Predictions of a model fitted to DFT for real and hypothetical materials (not first-principles results):

tetragonal AgCd2InSe4 (space group No. 121) by ML-r²SCAN + SOC => r2SCAN-calculated gap including spin-orbit effects 0.63 eV
tetragonal Ca8F2OP4 (space group No. 139) by ML-r²SCAN + SOC => r2SCAN-calculated gap including spin-orbit effects 1.59 eV
GaAl2Si2C2N3 (space group C2/c) by ML-r²SCAN + SOC => r2SCAN-calculated gap including spin-orbit effects 3.03 eV
monoclinic Ba2GeSb2 (space group No. 14) by ML-r²SCAN + SOC => r2SCAN-calculated gap including spin-orbit effects 0.49 eV
tetragonal Al14Cd12O33 (space group No. 82) by ML-r²SCAN + SOC => r2SCAN-calculated gap including spin-orbit effects 1.98 eV
monoclinic C13H19ClO3 (space group No. 4) by ML-r²SCAN + SOC => r2SCAN-calculated gap including spin-orbit effects 4.18 eV
trigonal AgBr6Cl19Nb8 (space group No. 156) by ML-r²SCAN + SOC => r2SCAN-calculated gap including spin-orbit effects 0.80 eV
orthorhombic Au3S2Tl (space group No. 46) by ML-r²SCAN + SOC => r2SCAN-calculated gap including spin-orbit effects 1.17 eV
triclinic C22H32N4O4 (space group No. 2) by ML-r²SCAN + SOC => r2SCAN-calculated gap including spin-orbit effects 3.83 eV
cubic Cs2H6Ni (space group No. 225) by ML-r²SCAN + SOC => r2SCAN-calculated gap including spin-orbit effects 3.66 eV
monoclinic C10H8AgClN2 (space group No. 15) by ML-r²SCAN + SOC => r2SCAN-calculated gap including spin-orbit effects 1.84 eV
monoclinic H10S3Se8 (space group No. 11) by ML-r²SCAN + SOC => r2SCAN-calculated gap including spin-orbit effects 1.67 eV
CsInAl2Br8 (space group R-3) by ML-r²SCAN + SOC => r2SCAN-calculated gap including spin-orbit effects 3.82 eV
tetragonal GaGdMoO6 (space group No. 102) by ML-r²SCAN + SOC => r2SCAN-calculated gap including spin-orbit effects 1.97 eV
C14H8Br2 (space group C2/c) by ML-r²SCAN + SOC => r2SCAN-calculated gap including spin-orbit effects 2.82 eV
tetragonal F2I10K3RbSn2 (space group No. 81) by ML-r²SCAN + SOC => r2SCAN-calculated gap including spin-orbit effects 1.08 eV
K2CaS2O6 (space group R-3m) by ML-r²SCAN + SOC => r2SCAN-calculated gap including spin-orbit effects 5.44 eV
Ba13Al3Ga2H3O18 (space group P21/m) by ML-r²SCAN + SOC => r2SCAN-calculated gap including spin-orbit effects 2.15 eV
rhombohedral CaI3Na (space group No. 160) by ML-r²SCAN + SOC => r2SCAN-calculated gap including spin-orbit effects 4.07 eV
monoclinic Br5Cl12K7Zn5 (space group No. 12) by ML-r²SCAN + SOC => r2SCAN-calculated gap including spin-orbit effects 4.32 eV
CsMgGaCl6 (space group Imma) by ML-r²SCAN + SOC => r2SCAN-calculated gap including spin-orbit effects 4.03 eV
monoclinic Ag2Cl6Ge (space group No. 14) by ML-r²SCAN + SOC => r2SCAN-calculated gap including spin-orbit effects 2.15 eV
tetragonal AgSiTe2 (space group No. 96) by ML-r²SCAN + SOC => r2SCAN-calculated gap including spin-orbit effects 1.20 eV
tetragonal PS4Sc (space group No. 82) by ML-r²SCAN + SOC => r2SCAN-calculated gap including spin-orbit effects 2.50 eV
cubic BaF12P2 (space group No. 221) by ML-r²SCAN + SOC => r2SCAN-calculated gap including spin-orbit effects 7.96 eV
triclinic Br2H12O8P2Si4Zn2 (space group No. 2) by ML-r²SCAN + SOC => r2SCAN-calculated gap including spin-orbit effects 5.12 eV
tetragonal Mo4Na4O16Th (space group No. 88) by ML-r²SCAN + SOC => r2SCAN-calculated gap including spin-orbit effects 4.31 eV
triclinic C5H6AgN3O3 (space group No. 1) by ML-r²SCAN + SOC => r2SCAN-calculated gap including spin-orbit effects 2.57 eV
Eu(NO3)3 (space group P21/c) by ML-r²SCAN + SOC => r2SCAN-calculated gap including spin-orbit effects 0.77 eV
rhombohedral F12In3RbTl2 (space group No. 166) by ML-r²SCAN + SOC => r2SCAN-calculated gap including spin-orbit effects 4.47 eV
Mg6CdHf(BO3)6 (space group R-3) by ML-r²SCAN + SOC => r2SCAN-calculated gap including spin-orbit effects 5.10 eV
orthorhombic Cs2O4Pd3 (space group No. 69) by ML-r²SCAN + SOC => r2SCAN-calculated gap including spin-orbit effects 1.50 eV